ML-r2SCAN gives BaZn2F6 in P-31m a static permittivity of 8.

ML-r2SCAN and r2SCAN+rVV10 gives CsLiPdSe2 in I4/mmm a static permittivity of 10.

ML-r2SCAN and r2SCAN+rVV10 predicts that Cs2Y6N2S7 in P3m1 has a static permittivity of 14.

ML-r2SCAN predicts that CdAl2GeP4 in I-4 has a static permittivity of 11.

ML-r2SCAN predicts that Na2Sr2MoO6 in C2/m has a static permittivity of 15.

ML-r2SCAN+U gives ZnSeO4 in C2 a static permittivity of 5.4.

ML-r2SCAN and HSE06 predicts that CrFeO4 in P21/c has a static permittivity of 23.

ML-PBE0 predicts that Li4Zr3P6O25 in P3 has a static permittivity of 8.

ML-r2SCAN and r2SCAN+rVV10 gives Zn5In2Se8 in I-4m2 a static permittivity of 10.

ML-r2SCAN predicts that Ba3Cd2Sc2P2O5 in I4/mmm has a static permittivity of 26.

ML-r2SCAN and HSE06 gives Mg5Zn2O7 in C2/m a static permittivity of 13.

ML-HSE06 predicts that SmLu3O6 in Ia-3 has a static permittivity of 13.

ML-r2SCAN and HSE06 gives ScTaO4 in I41/a a static permittivity of 38.

ML-r2SCAN gives CuTiTeO6 in P-31c a static permittivity of 20.

ML-r2SCAN+U and HSE06 predicts that Eu2SiO4 in P21/c has a static permittivity of 13.

ML-r2SCAN gives Y2AgMnO4 in R3m a static permittivity of 13.

ML-r2SCAN and HSE06 predicts that Gd3Y6ZrNbO19 in C2/c has a static permittivity of 20.

ML-r2SCAN+U and HSE06 gives SmCo(SeO3)2Cl in P-1 a static permittivity of 9.

ML-r2SCAN+U and HSE06 predicts that CuCoAsO4 in Pnma has a static permittivity of 9.

ML-r2SCAN gives SrLi4HoWN5 in R3m a static permittivity of 16.

ML-r2SCAN+U and HSE06 predicts that MgMnScO4 in P4122 has a static permittivity of 12.

ML-r2SCAN, with HSE06's ε∞ predicts that K4La3Ti4BiO16 in P4322 has a static permittivity of 44.

ML-r2SCAN gives NaC2N5 in C2/c a static permittivity of 4.2.

ML-r2SCAN gives Hf2ZrSiO8 in I-42m a static permittivity of 21.

ML-r2SCAN+U and HSE06 gives ThMnPb2SO8 in Pmn21 a static permittivity of 24.

ML-r2SCAN+U and HSE06 predicts that Na2Ac3Ta3Ni10O26 in Cc has a static permittivity of 19.

ML-r2SCAN+U and HSE06 predicts that SiNbO4 in I41/a has a static permittivity of 16.

ML-r2SCAN and r2SCAN+rVV10 predicts that LiMgAlP2 in R3 has a static permittivity of 11.

ML-r2SCAN gives Ca3TeP6Se2O24 in P21/m a static permittivity of 9.

ML-r2SCAN and r2SCAN+rVV10 gives Ag8InAl7S16 in I-4 a static permittivity of 8.

ML-r2SCANh gives ScIn7P8 in P63 a static permittivity of 12.

ML-r2SCAN predicts that Ca2OF5 in C2/m has a static permittivity of 8.